Predictions of a model fitted to DFT for known or invented materials (not simulated directly)

[ML-r2SCAN+rVV10] Ag(100)–BiOI monolayer interface: unrelaxed work of adhesion = 0.50 J/m²
[ML-r2SCAN+rVV10] NbSe₂–α-In₂Se₃ monolayer (tetrahedral In down) interface: unrelaxed work of adhesion = 0.24 J/m²
[ML-r2SCAN+rVV10] ZrSiTe–GaS monolayer interface: unrelaxed work of adhesion = 0.24 J/m²
[ML-r2SCAN+rVV10] monolayer ZrS3 on AuIn2(111): unrelaxed work of adhesion = 0.45 J/m²
[ML-r2SCAN+rVV10] NbS₂–WS₂ monolayer interface: unrelaxed work of adhesion = 0.32 J/m²
[ML-r2SCAN+rVV10] monolayer ZrSe2 on Nb2CS2: unrelaxed work of adhesion = 0.27 J/m²
[ML-r2SCAN+rVV10] AuAl₂(111)–BiOCl monolayer interface: unrelaxed work of adhesion = 0.35 J/m²
[ML-r2SCAN+rVV10] In(101)–HfSe₂ monolayer interface: unrelaxed work of adhesion = 0.48 J/m²